Estimated by a model fitted to DFT

When the complex formed by Fe at the Ga position and Si at the O position (Fe(Ga)–Si(O)) in beta-Ga2O3 (C2/m) is calculated with surrogate HSE, the binding energy (positive if they attract) (Fe_Ga(+1) + Si_O(+5) → Fe_Ga–Si_O(+6)) is 0.37 eV. We ran estimated HSE on As on O's site next to interstitial N in α-SnO (P4/nmm) (remark: shallow levels aren't counted) and found that its transition level above valence band (+1/0) is 0.05 eV. When interstitial Ti diffusion in zircon-type HfO4Si (charge state 0) is calculated with ML-estimated r²SCAN, the migration barrier is 0.61 eV. We ran ML-HSE on Au on Si's site next to Pd on Si's site in diamond cubic Si (Fd-3m) and found that its binding energy (positive if they attract) (Fermi level at mid-gap) is 1.51 eV. When Cu on Hf's site next to Li on Hf's site in HfO2 (Pca21) is calculated with ML-estimated HSE, the binding energy (positive if they attract) (Fermi level at the host's own trapped hole's level) is 0.69 eV. We ran surrogate r²SCAN on diffusion of the Mo(N)-v(N) complex in WC-type NTa and found that its migration barrier is 4.91 eV. When the complex formed by substitutional Ni and the C self-interstitial (Ni(C)–C(i)) in cubic diamond (C) is calculated with ML-predicted HSE, the binding energy (positive if they attract) (Ni_C(-1) + C_i(-1) → Ni_C–C_i(-2)) is 4.14 eV. When the complex formed by Ag at the Al position and As at the N position (Ag(Al)–As(N)) in AlN is calculated with ML-predicted HSE, the binding energy (positive if they attract) (Ag_Al(+1) + As_N(+2) → Ag_Al–As_N(+3)) is 3.46 eV. When the complex formed by F at the P position and F at the P position (F(P)–F(P)) in GaP is calculated with estimated HSE (remark: shallow levels aren't counted), the transition level below conduction band (+4/+2) is 2.15 eV. We ran ML-predicted HSE on the complex formed by B at the Si position and F at the N position (B(Si)–F(N)) in sinoite (N2OSi2) and found that its binding energy (positive if they attract) (between neutral defects) is 3.92 eV. When the complex formed by As at the Ge position and interstitial C (As(Ge)–C(i)) in rutile GeO2 (P42/mnm) is calculated with ML-predicted HSE, the binding energy (positive if they attract) (As_Ge(+1) + C_i(+4) → As_Ge–C_i(+5)) is -1.56 eV. We ran ML-estimated HSE on the complex formed by F at the O position and interstitial Cl (F(O)–Cl(i)) in cubic O3Y2 and found that its binding energy (positive if they attract) (between neutral defects) is 3.28 eV. When the complex formed by Lu at the Be position and interstitial vanadium in alpha-BeO is calculated with estimated HSE (remark: shallow levels aren't counted), the transition level above valence band (+1/0) is 6.54 eV. When the complex formed by Li at the Mo position and W at the Mo position (Li(Mo)–W(Mo)) in molybdenite (MoS2) (P63/mmc) is calculated with ML-estimated HSE, the binding energy (positive if they attract) (Li_Mo(0) + W_Mo(0) → Li_Mo–W_Mo(0)) is 0.05 eV. When diffusion of the Cu(Si)-v(Si) complex in orthorhombic NiSi is calculated with estimated r²SCAN, the migration barrier is 1.66 eV. We ran ML-HSE on the complex formed by Al at the Zr position and Zn at the Zr position (Al(Zr)–Zn(Zr)) in monoclinic O2Zr (P21/c) (remark: shallow levels aren't counted) and found that its transition level above valence band (+1/0) is 0.55 eV. When the complex formed by Mn at the Zr position and the O self-interstitial (Mn(Zr)–O(i)) in ordered Hf0.5Zr0.5O2 (Pc) (an ordered alloy) is calculated with ML-predicted HSE (remark: shallow levels aren't counted), the transition level above valence band (0/-1) is 1.91 eV. We ran ML-estimated HSE on Be on C's site next to Ga on Si's site in 4H-SiC (P63mc) and found that its binding energy (positive if they attract) (Be_C(-2) + Ga_Si(-1) → Be_C–Ga_Si(-3)) is -1.54 eV. We ran ML-estimated HSE on the complex formed by Lu at the Ga position and interstitial O (Lu(Ga)–O(i)) in AsGa and found that its binding energy (positive if they attract) (Lu_Ga(0) + O_i(0) → Lu_Ga–O_i(0)) is 0.34 eV. We ran surrogate HSE on In on Zn's site next to interstitial C in wurtzite ZnO (P63mc) (remark: shallow levels aren't counted) and found that its transition level above valence band (+3/+2) is 0.44 eV. We ran surrogate HSE on the complex formed by Li at the Si position and Sc at the Si position (Li(Si)–Sc(Si)) in beta-N4Si3 and found that its binding energy (positive if they attract) (Li_Si(+1) + Sc_Si(0) → Li_Si–Sc_Si(+1)) is 1.41 eV. We ran estimated HSE on the complex formed by Ag at the In position and N at the O position (Ag(In)–N(O)) in bixbyite In2O3 (remark: shallow levels aren't counted) and found that its transition level above valence band (+3/+2) is 1.23 eV. We ran ML-predicted HSE on the complex formed by As at the O position and B at the Mg position (As(O)–B(Mg)) in MgO and found that its binding energy (positive if they attract) (Fermi level at mid-gap) is 2.76 eV. We ran ML-estimated HSE on Br on O's site next to Sc on Sn's site in rutile SnO2 (P42/mnm) and found that its binding energy (positive if they attract) (between neutral defects) is 2.89 eV.